Neither calculated nor measured, every value below is a machine-learned model's estimate of what the named method would find. Some random noise has been added.

In this work, the binding energy (positive means attraction) for neutral pair from neutral constituents for fluorine in an interstitial position neighboring a hydrogen-on-silicon substitution in zinc blende Si0.5Ge0.5 (ordered mixed crystal) at the ML-predicted DFT-HSE06 level is about 1.6 eV.
[ML-predicted DFT-HSE06] The binding energy of the complex for neutral defects (energy cost of separating the pair) for a tungsten–tungsten defect pair (W_{i}–W_{Ge}) in zinc-blende Si0.5Ge0.5 (ordered alloy) is 2.2 eV.
ML-predicted DFT-HSE06 association energy (neutral defects, isolated defects minus complex) for H at an interstitial site paired with a substitutional Ni dopant in germanium: 1.78 eV.
We consider Be on Ge's site next to Li on Ge's site in zinc-blende SiGe (F-43m, an ordered alloy), for which the ML-predicted DFT-HSE06 association energy (neutral defects, positive if bound) is 1.0 eV.
The ML-predicted DFT-HSE06 prediction for the binding energy (positive if bound) for neutral defects of the Y–Sn complex (YGe–SnGe) in diamond-cubic Ge is 0.8 eV.
With the ML-predicted DFT-HSE06 functional, the interstitial-to-cluster binding energy for diamond cubic Si (Fd-3m) containing an extra B atom between lattice sites attached to a vacant site bordered by two N in substitutional positions (remark: all defects neutral) works out to 3.68 eV.
